Approximate values: calculated results with some random noise added.

With exchange and correlation described by approximate r2SCAN, the E<sub>seg</sub> (relative to bulk In<sub>0.25</sub>Ga<sub>0.75</sub>As) for Cd in place of Ga or In at the interface of In0.25Ga0.75As on GaAs(001) (0.78×10¹⁴ per cm²) is about 0.1 eV.
Method: approximate r2SCAN; property: E<sub>seg</sub> (from bulk Ge); structure: tellurium substituted for germanium or silicon at the interface of Ge grown on Si(001) (2D concentration of 0.84×10¹⁴ atoms per cm²); value: about -0.17 eV.
As for Te in place of As at the interface of Al0.25Ga0.75As on GaAs(001) (1.56×10¹⁴ per cm²), the E<sub>seg</sub> (relative to bulk Al<sub>0.25</sub>Ga<sub>0.75</sub>As) with approximate r2SCAN comes out at 0.08 eV.
Here the E<sub>seg</sub> (relative to bulk Si<sub>0.5</sub>Ge<sub>0.5</sub>) for F as an interstitial at the interface of Si0.5Ge0.5 on Si(111) (0.65×10¹⁴ per cm²) (remark: the alloy is an ordered stand-in) is given by approximate r2SCAN as about 0.1 eV.
For substitutional Mg on Ge or Si sites at the Si<sub>0.5</sub>Ge<sub>0.5</sub>/Ge(001) interface (2D concentration of 0.78×10¹⁴ atoms per cm²) (remark: the alloy is an ordered stand-in), we find the approximate r2SCAN E<sub>seg</sub> (from bulk Ge) to be 0.01 eV.
Property: E<sub>seg</sub> (relative to bulk In<sub>0.5</sub>Ga<sub>0.5</sub>P); system: Zn in place of Al, Ga or In at the interface of In0.5Al0.5P on In0.5Ga0.5P(001) (1.55×10¹⁴ per cm²); approximate r2SCAN value: -0.04 eV.
In this work, the E<sub>seg</sub> (relative to bulk Al<sub>0.25</sub>Ga<sub>0.75</sub>N) for tin sitting on aluminum or gallium sites where the Al<sub>0.25</sub>Ga<sub>0.75</sub>N layer meets the underlying GaN(0001) (2D concentration of 0.95×10¹⁴ atoms per cm²) at the approximate r2SCAN level is about -0.10 eV.
Modelling H as an interstitial at the interface of Ge on Si(110) (1.59×10¹⁴ per cm²) with approximate r2SCAN, one finds that the E<sub>seg</sub> (from bulk Ge) is about -0.01 eV.
Approximate r2SCAN E<sub>seg</sub> (relative to bulk In<sub>0.25</sub>Ga<sub>0.75</sub>N) for the copper interstitial at the interface between In<sub>0.25</sub>Ga<sub>0.75</sub>N and the GaN(0001) substrate (2D concentration of 0.95×10¹⁴ atoms per cm²): 0.01 eV.
